# Predictions of a model fitted to DFT for materials that may not exist (not calculations)

Calculations on a Cl-for-O substitution in layered LiNbO₂ with ML-hybrid DFT (HSE06) (remark: further charges may be stable) yield a (+1/0) level relative to the valence band maximum of 1.63 eV.
Calculations on Na₂AuIn₃ (P6₃/mmc) with ML-DFT (r2SCAN) yield a K_0 of 42.8 GPa.
With ML-DFT (r2SCAN), we obtain for the (010) surface of Cu4Bi6H5Rh4 (Imm2) a work function Φ of 4.12 eV.
With ML-r2SCAN+U and HSE06, we obtain for CuGeO₂ (P1) a static relative permittivity of 11.0.